Crystal & Space group & Case & Method & Remark & Result \\
\hline
La$_{12}$Bi$_{3}$TaO$_{28}$ & C2/m, No. 12 & (010) surface plane & ML-r²SCAN & - & specific surface energy 1.01 J m⁻² \\
P-3m1 TiS2(0001) on P42/mnm RuIn3(101) & - & - & ML-r²SCAN+rVV10 with HSE06 band edges & - & valence band offset (TiS$_{2}$ relative to RuIn$_{3}$) 0.06 eV \\
cubic Pd$_{3}$Sn(111)/cuprite Cu$_{2}$O(111) Schottky contact & - & - & ML-r²SCAN+rVV10 with HSE06 band edges & this method failed a lab check & n-type Schottky barrier height 0.89 eV \\
a-Y-Sc-Si-Al-O (cation ratio Y:Sc:Si:Al = 30:29:22:19) & - & - & ML-r²SCAN & a learned potential made the glass & estimated electronic band gap taking tail states into account 4.37 eV \\